# Machine-learning estimates

At the ML-r2SCAN level, ordered Cs0.5K0.5MnReO6 (P312, No. 149) shows a binding energy per atom relative to free atoms (SOC included) of 5.15 eV per atom.
According to ML-r2SCAN, Ca3Ga5 (Cmcm, No. 63) has a ZPE of 26.7 meV per atom.
At the ML-r2SCAN level, AgAu5Ni8 (I-4, No. 82) shows a reflectivity at 450 nm of 57.1 %.
At the ML-r2SCAN level, a neutral O vacancy in Os3IrO8 (Immm) (O-rich) shows an unrelaxed formation energy E_f of 4.50 eV.